Estimates for ideal, clean interfaces

| Crystal | Functional | Remark | Interfacial work of separation [J/m^2] |
|---|---|---|---|
| P63/mmc ScTe(10-10) on I4/m Ga2Te5(100) | ML-predicted r2SCAN+rVV10 | this method failed a lab check: work of separation | 0.29 |
| hexagonal Ti (10-10) on top of hexagonal Zr (0001) | ML-predicted r2SCAN+rVV10 | - | 3.91 |
| α-W (111) on top of orthorhombic Ag3Sn (001) | ML-predicted r2SCAN+rVV10 | - | 3.12 |
| NaCl-type LuN (100) on top of cubic C (110) | ML-predicted r2SCAN+rVV10 | - | 1.8 |
| orthorhombic YGe3 (010) on top of L12 NbIr3 (100) | ML-predicted r2SCAN+rVV10 | - | 5.05 |
| tetragonal MoO2 (001) on top of SiO2 (001) [I-42d] | ML-predicted r2SCAN+rVV10 | this method failed a lab check: work of separation | 3.45 |
| tetragonal AgLaOS (001) on top of hexagonal InGaO3 (11-20) | ML-predicted r2SCAN+rVV10 | - | 1.28 |
| Pm-3m HfRu(100) on P63/mmc Dy(0001) | ML-predicted r2SCAN+rVV10 | - | 4.11 |
| rhombohedral Ca2PI (10-14) on top of orthorhombic Zn2SnO4 (001) [spinel (100)] | ML-predicted r2SCAN+rVV10 | - | 1.49 |
| tetragonal Hf2Si (001) on top of orthorhombic AlGaN2 (010) [wurtzite (10-10)] | ML-predicted r2SCAN+rVV10 | this method failed a lab check: work of separation | 3.09 |
| Fm-3m LaBi(100) on R-3m RbTmS2(0001) | ML-predicted r2SCAN+rVV10 | this method failed a lab check: work of separation | 0.23 |
| cubic TaIr3 (110) on top of tetragonal Co2B (101) | ML-predicted r2SCAN+rVV10 | - | 5.29 |
| cubic TmAu (111) on top of cubic CoSi2 (111) | ML-predicted r2SCAN+rVV10 | - | 2.85 |
| tetragonal Mo2B (001) on top of tetragonal BaO2 (001) | ML-predicted r2SCAN+rVV10 | this method failed a lab check: work of separation | 5.01 |
| orthorhombic GeS (001) on top of cubic Rb2Te (110) | ML-predicted r2SCAN+rVV10 | - | 0.43 |
| bct Pa (101) on top of trigonal AgScSe2 (10-12) | ML-predicted r2SCAN+rVV10 | this method failed a lab check: work of separation | 2.21 |